Compound & Space group & Case & Functional & Remark & Result \\
\hline
Cd₂Al₂Te₅ & C2, No. 5 & (201) surface & an ML model of the study of adsorption in HSE06 (starting from r2SCAN's structures) & - & adsorption energy E_ads of CO calculated with the HSE06 hybrid functional -0.42 eV \\
BiIrTeO₆ & P3̄1c, No. 163 & - & ML-HSE06 hybrid DFT & - & estimated energy gap 1.87 eV \\
CsRbVSe3 & C2/m & - & ML-r2SCAN+rVV10 & - & estimated energy gap 0.85 eV \\
Na₃BO₃ & P2₁/c, No. 14 & B-site vacancy, in the growth limit that most favours this defect & ML-r2SCAN with HSE06 band edges & further charges may be stable & defect formation enthalpy with the Fermi energy at midgap 2.30 eV \\
ScAs contact on CdZnTe₂(110) & - & - & ML-r2SCAN meta-GGA & - & interfacial energy 0.50 J m⁻² \\
NaAlSi₂N₄ & I4̄, No. 82 & Na_Si + Si_Na antisite pair, charge: 0 & ML-r2SCAN meta-GGA & - & site-exchange energy for two neighboring atoms 5.36 eV \\
Rb2OsCl4F2 & C2/m & - & ML-r2SCAN+rVV10 & - & ΔHf -1.85 eV atom⁻¹ \\
CuInSeS & Cc, No. 9 & S-site vacancy, in the growth limit that most favours this defect & ML-r2SCAN with HSE06 band edges & further charges may be stable & defect formation enthalpy with the Fermi energy at midgap 1.17 eV \\